Surrogate-model predictions

Within estimated r2SCAN+rVV10, trigonal Li2ZrF6(10-11) covered by cubic Cu(111) (remark: this method failed a lab check: work of separation) is found to have an interface separation energy of 0.2 J/m2. hexagonal Nb2GaC(0001) covered by hexagonal MoP(10-10) was studied in estimated r2SCAN+rVV10, where its interface separation energy equals 4.7 J/m2. Within estimated r2SCAN+rVV10, cubic V(100) covered by hexagonal Ti3SiC2(10-12) is found to have an interface separation energy of 4.6 J/m2. Within estimated r2SCAN+rVV10, Pm-3m VRh3(110) on P42/mnm TaO2(110) is found to have an interface separation energy of 2.4 J/m2. Within estimated r2SCAN+rVV10, tetragonal CdSnAs2(110) covered by cubic Mo(110) (remark: this method failed a lab check: work of separation) is found to have an interface separation energy of 2.6 J/m2. Within estimated r2SCAN+rVV10, Pm-3m VIr3(111) on P63/mmc Mg(10-10) is found to have an interface separation energy of 3.2 J/m2. Within estimated r2SCAN+rVV10, cubic Lu2Ti2O7(100) covered by cubic TiN(100) (remark: this method failed a lab check: work of separation) is found to have an interface separation energy of 1.3 J/m2. Fe(110)/fluorite-type CdF2(111) was studied in estimated r2SCAN+rVV10 (remark: this method failed a lab check: a work of adhesion's change between two substrates), where its work of interfacial separation per unit area equals 1.2 J/m2. Within estimated r2SCAN+rVV10, tetragonal K2PdCl4(001) covered by tetragonal FePt(001) (remark: this method failed a lab check: work of separation) is found to have an interface separation energy of 0.1 J/m2. Fm-3m Al(100) on P63/mmc NiSb(10-10) was studied in estimated r2SCAN+rVV10, where its interface separation energy equals 1.4 J/m2. Within estimated r2SCAN+rVV10, trigonal BaMg2Bi2(0001) covered by hexagonal Ti2AlN(0001) (remark: this method failed a lab check: work of separation) is found to have an interface separation energy of 2.2 J/m2. P42/mnm V8N(110) on Fm-3m GeTe(110) was studied in estimated r2SCAN+rVV10 (remark: this method failed a lab check: work of separation), where its interface separation energy equals 2.9 J/m2. P-3m1 TiS2(0001) on Pnma PbCl2(001) was studied in estimated r2SCAN+rVV10, where its interface separation energy equals 0.3 J/m2. Within estimated r2SCAN+rVV10, hexagonal CdSe(10-10) covered by cubic RuAl(111) (remark: this method failed a lab check: work of separation) is found to have an interface separation energy of 2.4 J/m2. Cu(001) on Ta-ended TaN(0001) (ε-TaN structure) was studied in estimated r2SCAN+rVV10 (remark: this method has passed no lab check, and failed one on pairs that react), where its work of interfacial separation per unit area equals 4.7 J/m2. Within estimated r2SCAN+rVV10, P6/mmm TaB2(0001) on R-3m Cs2O(10-14) (remark: this method failed a lab check: work of separation) is found to have an interface separation energy of 0.8 J/m2. La(001)/CuAl2-type Ta2Si(112) was studied in estimated r2SCAN+rVV10 (remark: this method has passed no lab check, and failed one on pairs that react), where its work of interfacial separation per unit area equals 2.8 J/m2. orthorhombic SrCaGe(001) covered by trigonal SnS2(0001) was studied in estimated r2SCAN+rVV10, where its interface separation energy equals 1.1 J/m2. orthorhombic V2B3(111) covered by cubic FeCo(110) was studied in estimated r2SCAN+rVV10, where its interface separation energy equals 4.2 J/m2. Within estimated r2SCAN+rVV10, I4/mcm SrS2(112) on F-43m CuI(110) is found to have an interface separation energy of 1 J/m2. Within estimated r2SCAN+rVV10, tetragonal ScPO4(100) covered by cubic Ni(110) (remark: this method failed a lab check: work of separation) is found to have an interface separation energy of 0.9 J/m2. Within estimated r2SCAN+rVV10, cubic Pd(111) covered by hexagonal La10Si8O3(10-10) is found to have an interface separation energy of 3.8 J/m2. Within estimated r2SCAN+rVV10, tetragonal Zr2Ni(110) covered by rhombohedral Bi(01-12) is found to have an interface separation energy of 2.5 J/m2. rhombohedral AlF3(11-20) covered by cubic Co2MnGa(110) was studied in estimated r2SCAN+rVV10 (remark: this method failed a lab check: work of separation), where its interface separation energy equals 0.6 J/m2.